amorphous As71Al29 oxide by ML-DFT-r2SCAN (remark: a learned potential made the glass) => estimated bandgap energy with band tails included 3.49 eV
orthorhombic Ag$_{2}$GeTe$_{2}$O (Cmc2$_{1}$) by ML-DFT-r2SCAN => estimated band-gap energy 0.15 eV
monoclinic ZnGeSbP (Cc) by ML-DFT-r2SCAN => isotopically pure average lattice thermal conductivity at 300 K (r2SCAN, BTE) 17.4 W m-1 K-1
amorphous SiTiO4 on InAs by ML-r²SCAN with hybrid band edges (remark: a learned potential made the glass; this method failed a lab check) => conduction band offset (CBO, SiTiO$_{4}$ relative to InAs) 2.86 eV
fcc Cu, Si in dilute solid solution by ML-DFT-r2SCAN => enthalpy of dissolution of the solute from its elemental form -0.22 eV
cubic HgCo$_{3}$Se$_{4}$ (P$\bar{4}$3m), $\mathrm{Va_{Se}}^{×}$ defect, Se-rich by ML-DFT-HSE06 => defect formation energy 2.39 eV
Y3ScTiGe3F28 (P21) by ML-DFT-r2SCAN => modulus of rigidity 29.0 GPa
Al0.0625Ga0.9375As0.5Sb0.5/AlP0.25Sb0.75 on GaAs(001) by ML-HSE06 + spin-orbit coupling (remark: this method failed a lab check) => ΔE$_{c}$ (AlP$_{0.25}$Sb$_{0.75}$ relative to Al$_{0.0625}$Ga$_{0.9375}$As$_{0.5}$Sb$_{0.5}$) -0.32 eV
Bi2SiO5 (Cmc21), Sn on Bi's site, in the growth that favours it most by ML-r²SCAN with HSE06 band edges (remark: further charges may be stable) => formation energy (E$_{F}$ = E$_{g}$/2) 1.72 eV
amorphous Hf71B16Zr13 by ML-DFT-r2SCAN (remark: a learned potential made the glass) => material density 12.12 g/cc
orthorhombic Ca$_{3}$Cu$_{2}$Si$_{3}$ (Cmcm) by ML-DFT-r2SCAN => estimated band-gap energy 0.00 eV
amorphous Pt73Al20Si7 oxide by ML-r²SCAN+rVV10 (remark: a learned potential made the glass) => material density 6.81 g/cc
RuAl(110) on LiCl(110) (rock salt structure) by ML-r²SCAN+rVV10 (remark: this method failed a lab check) => interfacial work of separation 0.62 J/m2
orthorhombic Ca$_{6}$Mg$_{3}$Si$_{19}$As$_{6}$P$_{28}$ (Pbcm), temperature: 300 by ML-DFT-r2SCAN => isotopically pure average lattice thermal conductivity at 300 K (r2SCAN, BTE) 3.6 W m-1 K-1
WC in contact with GaN (000$\bar{1}$) by ML-DFT-r2SCAN => interfacial energy 2.36 J/m2
monoclinic Zn$_{2}$Pd$_{3}$Au$_{2}$ (C2/m) by ML-DFT-r2SCAN => modulus of rigidity 39.1 GPa
cubic MgBa$_{3}$Se$_{4}$ (P$\bar{4}$3m), $\mathrm{Ba_{i}}$ defect by ML-r²SCAN+rVV10 with HSE06 band edges (remark: further charges may be stable) => donor level (+1/0) above E$_{v}$ 2.91 eV
La2NCl3 (Ibam), (110) surface by ML-DFT-r2SCAN => surface energy per unit area 0.30 J/m2
amorphous magnesium titanium yttrium hafnium oxide (Mg$_{0.56}$Ti$_{0.28}$Y$_{0.11}$Hf$_{0.05}$O$_{1.385}$) by ML-r²SCAN+rVV10 (remark: a learned potential made the glass) => material density 4.09 g/cc
monoclinic Rb$_{2}$BaPu$_{2}$Al$_{2}$S$_{11}$ (Cc) by ML-r²SCAN+rVV10 => CBM effective mass 19.2 mₑ
cubic KH (Fm$\bar{3}$m) by ML-DFT-r2SCAN (remark: without LO-TO splitting) => ω$_{max}$(Γ) 461 cm⁻¹
AgMg (110)/Ta-terminated tungsten carbide-structured TaN (10$\bar{1}$1) by ML-r²SCAN+rVV10 (remark: this method failed a lab check) => interfacial work of separation 2.68 J/m2
Y3AgC (Pnma) by ML-DFT-r2SCAN => room-temperature resistivity 139 micro-ohm cm
Li2O (R-3m), (0001) surface by ML-r²SCAN+rVV10 => E$_{vac}$ − E$_{VBM}$ 3.78 eV
Ta$_{2}$Ni in contact with CdS (10$\bar{1}$0) by ML-r²SCAN with HSE06 band edges (remark: this method failed a lab check) => n-type Schottky barrier height 0.12 eV
hexagonal Hf (P6$_{3}$/mmc), Ag in dilute solid solution by ML-DFT-r2SCAN => enthalpy of dissolution of the solute from its elemental form 0.45 eV
amorphous Al0.7Ge0.3O1.65 on Si by ML-r²SCAN with hybrid band edges (remark: a learned potential made the glass; this method failed a lab check) => conduction band offset (CBO, Al$_{0.7}$Ge$_{0.3}$O$_{1.65}$ relative to Si) 0.99 eV
monoclinic C$_{14}$H$_{8}$Cu$_{2}$N$_{6}$O (C2/c), $\mathrm{Va_{N}}$ defect by ML-DFT-HSE06 (remark: further charges may be stable) => acceptor level (0/-1) above E$_{v}$ 0.90 eV
tetragonal CaScMg$_{6}$ (P4/mmm) by ML-DFT-r2SCAN => enthalpy of formation -0.02 eV per atom
amorphous Al41Zn34Bi25 oxide by ML-r²SCAN+rVV10 (remark: a learned potential made the glass) => Young's modulus E 83 GPa
amorphous Y-H (22 at.% H, balance Y, 2.285 g/cm3) by ML-r²SCAN+rVV10 (remark: a learned potential made the glass) => Young's modulus E 51.7 GPa
CaAu$_{5}$ in contact with diamond (110) by ML-r²SCAN with HSE06 band edges (remark: this method failed a lab check) => n-type Schottky barrier height 3.87 eV